Properties predicted by machine learning for known or invented materials (not first-principles results):

| Crystal | Symmetry | Case | Functional | Result |
|---|---|---|---|---|
| Ti6SnSb3Au | R3m | - | ML-r²SCAN | incompressibility 112 GPa |
| Fr2TiF5 | P21 | at T = 300 K | ML-r2SCAN+U | κ_lat without phonon-isotope scattering 0.7 W/(m·K) |
| K7O2Cl3 | I4/mmm | - | ML-r²SCAN | incompressibility 21 GPa |
| Mg3Zn9CdSn2O17 | I-42m | - | an ML model of a calculation of effective masses (r2SCAN on HSE06's structure, without spin-orbit coupling) | average effective mass of holes 2.4 m0 |